Estimates, from a fitted model

For each compound: ML-estimated band gap [eV]; ML-estimated coefficient of linear thermal expansion [10⁻⁶/K]; ML-estimated Debye temperature θ_D [K]; ML-estimated average volume per atom [Å³/atom]
Nd₂S₀.₅Se₀.₅O₂, 3.63, 10.2, 352, 18.69
C₀.₉₅Rh₀.₀₅, 2.52, 6.7, 849, 9.19
Ag₀.₂₂Sb₁.₉₄Bi₀.₀₆Se₃, 0.94, 17.7, 174, 27.1
EuAlS₃, 1.79, 12.2, 306, 21.2
Pb6Bi2O11, 1.86, 15.0, 220, 16.81
BaAg₂SnSe₂S₂, 1.59, 14.6, 172, 26.3
SrS3, 2.48, 16.3, 286, 22.6
cubic Ag₄(WS₄)Se (P2₁3), 1.89, 14.2, 145, 23.2